BaMnP$_{2}$O$_{7}$ (space group #14)
functional: ML-HSE06
estimated smallest direct band-gap energy E$_{g}$,dir: 5.4 eV

Cu$_{2}$ZrTe$_{3}$ (space group #12)
functional: ML-r²SCAN+rVV10
estimated smallest direct band-gap energy E$_{g}$,dir: 0.2 eV

Li$_{5}$Br$_{4}$F (space group #87)
functional: ML-r²SCAN+rVV10
estimated smallest direct band-gap energy E$_{g}$,dir: 5.8 eV

KMnP$_{4}$O$_{12}$ (space group #160)
functional: ML-r2SCAN
estimated smallest direct band-gap energy E$_{g}$,dir: 1.1 eV

RhBiO$_{2}$Se (space group #63)
functional: ML-HSE06
estimated smallest direct band-gap energy E$_{g}$,dir: 1.5 eV

Li2SrCrN3 (space group Pbca)
functional: ML-HSE06
estimated smallest direct band-gap energy E$_{g}$,dir: 2.4 eV

KAgLiBr$_{3}$ (space group #7)
functional: ML-r²SCAN+rVV10
estimated smallest direct band-gap energy E$_{g}$,dir: 3.1 eV

AgHg$_{2}$AlTe$_{4}$ (space group #121)
functional: ML-GW (G0W0 from r²SCAN)
estimated smallest direct band-gap energy E$_{g}$,dir: 0.9 eV

TaF6 (space group Pm-3m)
functional: ML-HSE06
estimated smallest direct band-gap energy E$_{g}$,dir: 2.4 eV

Er2S3 (space group Pnma)
functional: ML-HSE06
remark: 4f levels left out
estimated smallest direct band-gap energy E$_{g}$,dir: 1.3 eV

CaRaMgSbAs (space group #36)
functional: ML-r²SCAN+rVV10
estimated smallest direct band-gap energy E$_{g}$,dir: 1.2 eV

C6FeLi3O12Rb (space group C2/c)
functional: ML-r²SCAN+U
estimated smallest direct band-gap energy E$_{g}$,dir: 2.7 eV

NaAmP2S6 (space group P-1)
functional: ML-HSE06
estimated smallest direct band-gap energy E$_{g}$,dir: 1.9 eV

HfIn$_{2}$CuAgS$_{5}$ (space group #2)
functional: ML-r2SCAN
estimated smallest direct band-gap energy E$_{g}$,dir: 1.2 eV

GdBi$_{3}$O$_{4}$I$_{4}$ (space group #25)
functional: ML-HSE06
estimated smallest direct band-gap energy E$_{g}$,dir: 2.7 eV

Ba4Ti6As4Se19S3 (space group P-1)
functional: ML-HSE06
estimated smallest direct band-gap energy E$_{g}$,dir: 1.5 eV

Ca$_{8}$Zr$_{8}$C$_{11}$N$_{11}$ (space group #1)
functional: ML-r²SCAN+U
estimated smallest direct band-gap energy E$_{g}$,dir: 0.7 eV

CsGaAl$_{2}$As$_{2}$Te$_{2}$ (space group #119)
functional: ML-HSE06+D3
estimated smallest direct band-gap energy E$_{g}$,dir: 1.7 eV

sodium tetrafluoroferrate(III) (NaFeF$_{4}$) (space group #51)
functional: ML-HSE06
estimated smallest direct band-gap energy E$_{g}$,dir: 4.8 eV

Rb$_{2}$Cr$_{4}$TeIO$_{16}$ (space group #2)
functional: ML-HSE06
estimated smallest direct band-gap energy E$_{g}$,dir: 2.3 eV

Na5TcO6 (space group C2/m)
functional: ML-r2SCAN
estimated smallest direct band-gap energy E$_{g}$,dir: 1.9 eV

Rb$_{5}$LaZn$_{3}$InCl$_{15}$ (space group #2)
functional: ML-r²SCAN+rVV10
estimated smallest direct band-gap energy E$_{g}$,dir: 3.5 eV

HgSiSe (space group #160)
functional: ML-HSE06
estimated smallest direct band-gap energy E$_{g}$,dir: 1.8 eV

Au$_{3}$MnF$_{6}$ (space group #14)
functional: ML-r²SCAN+U
estimated smallest direct band-gap energy E$_{g}$,dir: 0.5 eV

KAgCoS2 (space group I-4m2)
functional: ML-r2SCAN
estimated smallest direct band-gap energy E$_{g}$,dir: 1.2 eV

B3As2Sb (space group Cmc21)
functional: ML-HSE06
estimated smallest direct band-gap energy E$_{g}$,dir: 2.0 eV

B22P4S3 (space group R-3m)
functional: ML-HSE06
estimated smallest direct band-gap energy E$_{g}$,dir: 3.2 eV

SrYAuS$_{3}$ (space group #88)
functional: ML-r2SCAN
estimated smallest direct band-gap energy E$_{g}$,dir: 1.6 eV

NaGaGe$_{2}$N$_{4}$ (space group #7)
functional: ML-HSE06
estimated smallest direct band-gap energy E$_{g}$,dir: 3.6 eV

AsH20C12N3Cl4 (space group P21)
functional: ML-r²SCAN+rVV10
estimated smallest direct band-gap energy E$_{g}$,dir: 2.9 eV

AgScTe$_{2}$ (space group #166)
functional: ML-r²SCAN+rVV10
estimated smallest direct band-gap energy E$_{g}$,dir: 1.2 eV

rubidium tantalate (RbTaO$_{3}$) (space group #13)
functional: ML-HSE06
estimated smallest direct band-gap energy E$_{g}$,dir: 5.5 eV